Estimates, from a fitted model

For each compound: ML-estimated T_m [K]; ML-estimated bulk modulus B [GPa]; ML-estimated Debye temperature [K]; ML-estimated thermal conductivity [W/(m K)]
SbS 870 26.8 200 1.4
P₇Fe₃ 1500 154 730 21
ZnSi 780 78 410 18
Sm₉Zn₄ 1000 44.6 190 6.5
CuSiSe₃ 950 35.3 210 1.6
NiIr 2000 275 390 79
monoclinic NdGdO₃ (C2/m) 2400 139 380 2.1
Al2B (P63/mmc) 1300 113 630 160
potassium hexachlorohafnate(IV) 1000 15.6 180 1.1
GeIn₂Na₂O₆ 1500 84 370 4.3
Y₂.₉Nd₀.₁Ga₅O₁₂ 2000 176 580 7.4
LiRbMoV₂O₉ 1000 38.3 320 1.5
TiTl 1500 89 250 19
cubic Rb₃SmBr₆ (Fm3̄m) 1000 12.8 120 0.65
V₅Ga 1700 160 440 10
Mg4Pd3 1200 86 320 65
ZrAlCo 1700 137 410 11
strontium thioaluminate 1500 41.8 340 2.3
GdO₂ 2400 160 400 5.3
orthorhombic CrPPt (Pnma) 1400 165 300 4.1
H₂Ni 900 144 590 40
MoH2Se4 590 14.9 170 2.2
BaZr2 1300 32.8 170 8
PrMg2.8Hg0.2 1000 42.1 270 18
Na8PbO6 1200 57 400 3.5
Tl₂Cu₂ZrS₄ 1200 45.2 220 0.70
SeGa2 790 44.7 250 14
Al₅LiS₈ 1300 72 430 2.4
CBr₂ 340 9.1 130 2.7
Ti2Ir 2000 188 330 15
LaCu 970 47.5 170 20
InGa 350 47.0 160 67